Surrogate-model predictions

At the ML-estimated HSE06 level, one K atom in place of a host Si atom as a nearest neighbour of Au at a site normally held by Si in 4H-SiC shows a binding energy of the -2 complex of 0.74 eV.